crystal; space group; system; theory; remark; result
amorphous (GeO₂)₀.₄₆₁(SiO₂)₀.₃₂₇(Al₂O₃)₀.₁₇(B₂O₃)₀.₀₄₂; -; -; ML-r2SCAN+rVV10; a learned potential made the glass; density (d) 3.03 g/cm3
BaCu₂O₄; No. 69; temperature: 300; ML-DFT (r2SCAN); -; Tr(κ_L)/3 of the isotopically pure material at room temperature (BTE, r2SCAN functional) 13.9 W/m·K
HfTiNb₂Rh₃; No. 155; -; ML-DFT (r2SCAN); -; average linear thermal expansion coefficient at room temperature 7.1 ppm/°C
spodumene (LiAlSi₂O₆); -; -; ML-r2SCANh; without LO-TO splitting; maximum zone-center phonon frequency (no LO-TO splitting) 1110 cm-1
Zr₂Al₂FeCo₁₁B₄; No. 127; -; ML-DFT (r2SCAN); -; predicted bandgap energy 0.00 eV
CoFe₂F₆; No. 15; -; ML-hybrid DFT (HSE06); -; predicted bandgap energy 3.10 eV
Fm3̄m TaN(100) covered by I4̄3m Li₃NbO₄(100); -; -; ML-r2SCAN+rVV10; this method failed a lab check; separation work 1.42 J m-2
Er₃CoN₄(100) surface; No. 71; -; ML-DFT (r2SCAN); -; energy of oxygen adsorption with the regularized-restored SCAN (r²SCAN) functional 0.12 eV
KCd₂InS₄; No. 121; -; ML-r2SCAN+rVV10; -; electron effective mass 0.231 m0
Ga₂MoO₆; No. 150; Ga antisite on the Mo site; ML-hybrid DFT (HSE06); further charges may be stable; (-/0) defect level above the top of the valence band 1.32 eV
In₀.₄₃₇₅Al₀.₅Ga₀.₀₆₂₅As₀.₇₅Sb₀.₂₅/In₀.₁₈₇₅Al₀.₈₁₂₅As₀.₅Sb₀.₅ heterojunction on a (001) InAs substrate; -; -; ML-HSE06+SOC; this method failed a lab check; VBO (first layer − the second layer) 0.01 eV
Co₄Pt(211) surface; No. 87; -; ML-DFT (r2SCAN); -; E_surf 2.32 J m-2
K₂MgBr₄; No. 139; -; ML-DFT (r2SCAN); -; bulk modulus K 20.1 GPa
amorphous Sb24Si3Se73; -; -; ML-r2SCAN+D3; a learned potential made the glass; energy of formation -0.10 eV/atom
Ti₆MoWC₈; No. 12; -; ML-DFT (r2SCAN); -; shear modulus of elasticity 217 GPa
BaSrZn₂O₂Se₂; No. 156; Sr-site Tl, in the growth that favours it most; ML-r2SCAN with HSE06 band edges; further charges may be stable; energy of defect formation with the Fermi level at the gap centre 1.18 eV